Estimates from a network trained on simulations for known or invented materials (not calculations)

Task: estimate the ML-r²SCAN+rVV10 and r²SCAN result for Al4Sb3As in I-42m.
Answer: maximum longitudinal piezoelectric strain coefficient 1.3 pC/N

Task: estimate the ML-r²SCAN+rVV10 result for Fm-3m CdF2(110) on Fd-3m Ge(111).
Answer: shortest distance across the interface 1.85 Å